ML estimates for possibly hypothetical materials:

* La4TiZr (C2/m): ML-r2SCAN meta-GGA bare conduction-electron plasma energy E_p 2.86 eV
* GaZr9Y2 (P4/mmm): ML-r2SCAN meta-GGA bare conduction-electron plasma energy E_p 2.63 eV
* Y8GeP4O3 (R-3m): ML-r2SCAN meta-GGA bare conduction-electron plasma energy E_p 3.32 eV
* Co2Zr3In (P4mm): ML-r2SCAN meta-GGA bare conduction-electron plasma energy E_p 2.77 eV
* IrRuCuCr (Pmmm): ML-r2SCAN meta-GGA bare conduction-electron plasma energy E_p 5.25 eV
* Ag2Ni4La3 (C2/m): ML-r2SCAN meta-GGA bare conduction-electron plasma energy E_p 3.00 eV
* Ag33Sr20 (Immm): ML-r2SCAN+rVV10 bare conduction-electron plasma energy E_p 2.99 eV
* Ti2CrB6 (P6/mmm): ML-r2SCAN meta-GGA bare conduction-electron plasma energy E_p 3.67 eV